Neural-network predictions (not first-principles results).

We ran ML-HSE06 + SOC on the AlAs0.25P0.75/Si0.875Ge0.125 heterojunction, strained to AlAs0.375P0.625 (110) (remark: this method failed a lab check) and found that its valence band lineup (AlAs0.25P0.75 measured from Si0.875Ge0.125) is -0.83 eV.

When Zn0.375Cd0.625Se/In0.875Al0.125As on AlAs0.25Sb0.75(001) is calculated with ML-HSE06 + SOC (remark: this method failed a lab check), the valence band lineup (Zn0.375Cd0.625Se measured from In0.875Al0.125As) is -0.71 eV.

When the GaAs0.6875P0.3125/Al0.5Ga0.5As0.6875P0.3125 heterojunction, strained to Al0.375Ga0.625As (110) is calculated with ML-HSE06 + SOC (remark: this method failed a lab check), the valence band lineup (GaAs0.6875P0.3125 measured from Al0.5Ga0.5As0.6875P0.3125) is 0.29 eV.

When Si0.5625Ge0.4375/Si0.46875Ge0.40625Sn0.125 on Ge(001) is calculated with ML-HSE06 + SOC (remark: this method failed a lab check), the valence band lineup (Si0.5625Ge0.4375 measured from Si0.46875Ge0.40625Sn0.125) is -0.11 eV.

We ran ML-HSE06 + SOC on the In0.3125Al0.6875N/In0.375Al0.625N heterojunction, strained to GaN (0001) (remark: this method failed a lab check) and found that its valence band lineup (In0.3125Al0.6875N measured from In0.375Al0.625N) is -0.08 eV.

When In0.0625Al0.875Ga0.0625N/Al0.875Ga0.125N on GaN(0001) is calculated with ML-HSE06 + SOC (remark: this method failed a lab check), the valence band lineup (In0.0625Al0.875Ga0.0625N measured from Al0.875Ga0.125N) is -0.04 eV.

When the InP/Al0.875Ga0.125As heterojunction, strained to GaAs (001) is calculated with ML-HSE06 + SOC (remark: this method failed a lab check), the valence band lineup (InP measured from Al0.875Ga0.125As) is 0.18 eV.

When In0.75Ga0.25P/In0.4375Al0.5625As on GaSb(001) is calculated with ML-HSE06 + SOC (remark: this method failed a lab check), the valence band lineup (In0.75Ga0.25P measured from In0.4375Al0.5625As) is -0.02 eV.

We ran ML-HSE06 + SOC on the Al0.25Ga0.75P/In0.8125Al0.1875P heterojunction, strained to GaAs0.8125P0.1875 (001) (remark: this method failed a lab check) and found that its valence band lineup (Al0.25Ga0.75P measured from In0.8125Al0.1875P) is -0.05 eV.

When the Si0.75Ge0.25/Si0.34375Ge0.65625 heterojunction, strained to Si0.625Ge0.375 (110) is calculated with ML-HSE06 + SOC (remark: this method failed a lab check), the valence band lineup (Si0.75Ge0.25 measured from Si0.34375Ge0.65625) is -0.38 eV.

When InSb/InAs0.4375P0.5625 on GaP0.1875Sb0.8125(110) is calculated with ML-HSE06 + SOC (remark: this method failed a lab check), the valence band lineup (InSb measured from InAs0.4375P0.5625) is 1.33 eV.

When the In0.125Ga0.875As0.125P0.875/Al0.375Ga0.625P heterojunction, strained to GaP (110) is calculated with ML-HSE06 + SOC (remark: this method failed a lab check), the valence band lineup (In0.125Ga0.875As0.125P0.875 measured from Al0.375Ga0.625P) is 0.43 eV.

When the InAs/In0.375Al0.25Ga0.375As heterojunction, strained to InAs (001) is calculated with ML-HSE06 + SOC (remark: this method failed a lab check), the valence band lineup (InAs measured from In0.375Al0.25Ga0.375As) is -0.08 eV.

We ran ML-HSE06 + SOC on the In0.6875Al0.3125P/Al0.1875Ga0.8125As0.75P0.25 heterojunction, strained to GaAs (001) (remark: this method failed a lab check) and found that its valence band lineup (In0.6875Al0.3125P measured from Al0.1875Ga0.8125As0.75P0.25) is -0.37 eV.

When the Hg0.25Zn0.75Se0.625Te0.375/In0.8125Al0.1875As heterojunction, strained to GaSb (001) is calculated with ML-HSE06 + SOC (remark: this method failed a lab check), the valence band lineup (Hg0.25Zn0.75Se0.625Te0.375 measured from In0.8125Al0.1875As) is -0.12 eV.

We ran ML-HSE06 + SOC on the Si0.71875Ge0.28125/Si0.9375Ge0.0625 heterojunction, strained to Si0.25Ge0.75 (110) (remark: this method failed a lab check) and found that its valence band lineup (Si0.71875Ge0.28125 measured from Si0.9375Ge0.0625) is 0.11 eV.

We ran ML-HSE06 + SOC on InP/Hg0.1875Cd0.8125S on InP(110) (remark: this method failed a lab check) and found that its valence band lineup (InP measured from Hg0.1875Cd0.8125S) is 0.73 eV.

When the In0.0625Al0.9375As0.5P0.5/Al0.125Ga0.875As heterojunction, strained to InP (001) is calculated with ML-HSE06 + SOC (remark: this method failed a lab check), the valence band lineup (In0.0625Al0.9375As0.5P0.5 measured from Al0.125Ga0.875As) is -0.58 eV.

When the GaN/In0.3125Al0.3125Ga0.375N heterojunction, strained to GaN (0001) is calculated with ML-HSE06 + SOC (remark: this method failed a lab check), the valence band lineup (GaN measured from In0.3125Al0.3125Ga0.375N) is -0.14 eV.

We ran ML-HSE06 + SOC on the In0.125Ga0.875As/CdS heterojunction, strained to In0.125Ga0.875As (001) (remark: this method failed a lab check) and found that its valence band lineup (In0.125Ga0.875As measured from CdS) is 1.36 eV.

When the In0.1875Ga0.8125As0.625P0.125Sb0.25/In0.0625Ga0.9375As heterojunction, strained to InP (001) is calculated with ML-HSE06 + SOC (remark: this method failed a lab check), the valence band lineup (In0.1875Ga0.8125As0.625P0.125Sb0.25 measured from In0.0625Ga0.9375As) is 0.08 eV.

We ran ML-HSE06 + SOC on the Zn0.875Cd0.125Te/Al0.8125Ga0.1875Sb heterojunction, strained to GaSb (001) (remark: this method failed a lab check) and found that its valence band lineup (Zn0.875Cd0.125Te measured from Al0.8125Ga0.1875Sb) is -0.42 eV.

When the Hg0.375Mg0.625S/InAs0.5625P0.4375 heterojunction, strained to In0.625Al0.375P (110) is calculated with ML-HSE06 + SOC (remark: this method failed a lab check), the valence band lineup (Hg0.375Mg0.625S measured from InAs0.5625P0.4375) is -1.57 eV.

When the Si0.96875Sn0.03125/Si0.25Ge0.75 heterojunction, strained to Si (001) is calculated with ML-HSE06 + SOC (remark: this method failed a lab check), the valence band lineup (Si0.96875Sn0.03125 measured from Si0.25Ge0.75) is -0.65 eV.